Rough figures, taken from calculations and perturbed at random.

Next is monolayer WSi2N4 stacked on monolayer SnSe (remark: this method failed a lab check: barrier for holes), where approximate r²SCAN+rVV10 with HSE06 band edges puts the hole barrier from the lower sheet into the upper at about 0.85 eV.
Question: For a N dopant on an O site paired with a N dopant on an O site in cubic yttria, what is the lowest energy found relative to the nearest pair (charge -2, 3.93 Å apart) in approximate r²SCAN? Answer: about 0.18 eV.
Method: approximate r²SCAN; property: unrelaxed work of separation; structure: the crystalline W3TaN4/a-Al2O3 interface, interfacial oxygen 2 nm⁻² (remark: a learned potential made the glass); value: 1.46 J/m².
If approximate r²SCAN is used for a Sn dopant on a Hf site paired with a N dopant on an O site in m-hafnia, the resulting lowest energy found relative to the nearest pair (charge -1, 4.45 Å apart) is 0.3 eV.
Approximate PBE0 | a Zn dopant on an Al site paired with a C dopant on an Al site in α-aluminum oxide | binding energy (positive if they attract) (C_Al(+1) + Zn_Al(0) → C_Al–Zn_Al(+1)) | 0.90 eV
Based on approximate r²SCAN, the segregation energy (from the interior of Si0.5Ge0.5) for selenium occupying Ge or Si lattice sites at the interface of Si0.5Ge0.5 on (001)-oriented silicon (impurity sheet density 1.69×10¹⁴ cm⁻²) (remark: the alloy is an ordered stand-in) is estimated at about -0.10 eV.
For the junction between Ba0.5Ca0.5SnO3 and SrHfO3 on PrScO3(001) (remark: this method failed a lab check: barrier for electrons), the approximate dielectric-dependent hybrid with spin–orbit coupling electron barrier from the first layer into the second is about 2.7 eV.
At the approximate HSE06 level, the metastable transition level above valence band (+1/0) for a Cl dopant on a Se site paired with an Al dopant on a Zn site in ZnSe (zinc selenide) (remark: the host may rearrange around Al_Zn–Cl_Se(0)) is 1.8 eV.
According to approximate r²SCAN+rVV10 with HSE06 band edges, the electron barrier from the lower sheet into the upper for monolayer PdS2 stacked on monolayer ZrSeS equals 0.45 eV.
